A fitted model's guesses for possibly hypothetical materials

Formula & Symmetry & System & Method & Remark & Result \\
\hline
ZnBe3Se4 & P-43m, #215 & N replacing Se (N_Se) & ML-r2SCAN with HSE06 band edges & further charges may be stable & transition level above valence band (0/-1) 0.20 eV \\
AlMoO3 & P21/m & - & ML-r2SCAN & - & estimated band gap 1.43 eV \\